Machine-learning estimates, not calculations

| Formula | Method | Remark | Result |
|---|---|---|---|
| P4/mmm MnIr(112) on a Pm-3m RbCaF3(110) substrate | ML-predicted r2SCAN+rVV10 | this method failed a lab check: work of separation | separation work 0.93 J/m2 |
| Pnnm OsSb2(101) on a Fm-3m CaO(100) substrate | ML-predicted r2SCAN+rVV10 | - | separation work 0.76 J/m2 |
| P63/mmc Mg(0001) on P-6m2 LiPd(0001) | ML-predicted r2SCAN+rVV10 | - | separation work 2.68 J/m2 |
| P63/mmc Ti(10-10) on a Pnma PdGe(101) substrate | ML-predicted r2SCAN+rVV10 | - | separation work 3.8 J/m2 |
| P63/mmc V2GaC(0001) on a Cc Cu2SnS3(010) substrate | ML-predicted r2SCAN+rVV10 | this method failed a lab check: work of separation | separation work 3.51 J/m2 |
| Pm-3m NbRh3(100) on F-43m GaAs(110) | ML-predicted r2SCAN+rVV10 | this method failed a lab check: work of separation | separation work 2.97 J/m2 |
| interface between Na(110) and berlinite-type GaPO4(01−12) | ML-predicted r2SCAN+rVV10 | this method failed a lab check: a work of adhesion's change between two substrates | ideal work of separation (W_sep) 1.6 J/m2 |
| Fddd TiSi2(111) on a Pnnm InS(010) substrate | ML-predicted r2SCAN+rVV10 | this method failed a lab check: work of separation | separation work 1.26 J/m2 |
| P6/mmm TaB2(10-11) on a Cmcm ZrTe5(010) substrate | ML-predicted r2SCAN+rVV10 | - | separation work 0.55 J/m2 |
| Pm-3m ZrRh3(110) on P42/mnm SnO2(110) | ML-predicted r2SCAN+rVV10 | this method failed a lab check: work of separation | separation work 2.33 J/m2 |
| interface between In(101) and trigonal boria-type B2O3(01−11) | ML-predicted r2SCAN+rVV10 | this method failed a lab check: a work of adhesion's change between two substrates | ideal work of separation (W_sep) 0.24 J/m2 |
| Pm-3m LaPb3(110) on P-62m TaN(10-10) | ML-predicted r2SCAN+rVV10 | - | separation work 2.51 J/m2 |
| Cmcm YGe(010) on an I41/amd Sn(110) substrate | ML-predicted r2SCAN+rVV10 | - | separation work 1.66 J/m2 |
| Fm-3m GeTe(100) on an I-42d ZnSnAs2(100) substrate | ML-predicted r2SCAN+rVV10 | - | separation work 0.83 J/m2 |
| R-3m NiBr2(0001) on a Fm-3m SnTe(100) substrate | ML-predicted r2SCAN+rVV10 | - | separation work 0.28 J/m2 |
| R-3c LaCuO3(11-20) on a P4/mmm MnAl(001) substrate | ML-predicted r2SCAN+rVV10 | - | separation work 4.28 J/m2 |
| Pnma Nb2C(011) on a P4/nmm LaOF(001) substrate | ML-predicted r2SCAN+rVV10 | this method failed a lab check: work of separation | separation work 1.05 J/m2 |
| Pm-3n Nb3Pt(100) on Imm2 Cu2GeTe3(101) | ML-predicted r2SCAN+rVV10 | - | separation work 3.2 J/m2 |
| Pm-3m ThRh3(100) on a Fm-3m Pb(110) substrate | ML-predicted r2SCAN+rVV10 | - | separation work 3.21 J/m2 |
| Pm-3m YAg(110) on a Pa-3 PdAs2(110) substrate | ML-predicted r2SCAN+rVV10 | - | separation work 2.7 J/m2 |
| Fddd TiSi2(010) on a P-421m BaSe3(100) substrate | ML-predicted r2SCAN+rVV10 | this method failed a lab check: work of separation | separation work 1.56 J/m2 |
| R-3m PtTe(0001) on a P42/mnm MnF2(100) substrate | ML-predicted r2SCAN+rVV10 | this method failed a lab check: work of separation | separation work 0.27 J/m2 |
| P63/mcm Ti5Si3(10-10) on P-6m2 TaN(10-10) | ML-predicted r2SCAN+rVV10 | - | separation work 3.89 J/m2 |
| I4/mmm MoSi2(001) on a P63/mmc Ta4AlC3(0001) substrate | ML-predicted r2SCAN+rVV10 | - | separation work 4.5 J/m2 |
| R-3c Ni3C(01-12) on P312 SrGeTeO6(0001) | ML-predicted r2SCAN+rVV10 | this method failed a lab check: work of separation | separation work 1.24 J/m2 |
| interface between TiN(001) and Al-terminated 312 MAX-type Ti3AlC2(0001) | ML-predicted r2SCAN+rVV10 | this method has passed no lab check, and failed one on pairs that react | ideal work of separation (W_sep) 1.43 J/m2 |
| Fd-3m Ge(100) on a P21/c SrBiO3(010) substrate | ML-predicted r2SCAN+rVV10 | - | separation work 1.94 J/m2 |
| Fddd TiSi2(111) on R-3m PtCoO2(0001) | ML-predicted r2SCAN+rVV10 | - | separation work 5.61 J/m2 |
| R-3 MgPSe3(0001) on a P-3m1 MgI2(0001) substrate | ML-predicted r2SCAN+rVV10 | - | separation work 0.18 J/m2 |
| I4/mcm W5Si3(101) on a P63/mmc Ru(10-11) substrate | ML-predicted r2SCAN+rVV10 | - | separation work 5.41 J/m2 |
| Fm-3m TaN(100) on a P-6m2 NbN(10-10) substrate | ML-predicted r2SCAN+rVV10 | - | separation work 2.73 J/m2 |
| P63/mmc Li3P(0001) on a P41212 SiO2(001) substrate | ML-predicted r2SCAN+rVV10 | - | separation work 2.27 J/m2 |